Estimates from a network trained on simulations for materials that may not exist (not simulated directly):

According to ML-r2SCAN, Pd₂Mg₁₃ (P1̄, #2) has a Q_LSP (−ε′/ε″) at 633 nm of 1.50. At the ML-r2SCAN+rVV10 level, LaTeBr (Pnma, #62) shows a ΔE to next CB of 0.42 eV. According to ML-r2SCAN+rVV10, Ca₂ScGaTe₅ (Cmc2₁, #36) has an estimated minimum direct band gap with spin-orbit coupling of 0.78 eV. According to ML-r2SCAN+rVV10, SrF₂(111) on top of BaSnO₃(100) has a shortest interatomic distance across the interface of 2.12 angstrom.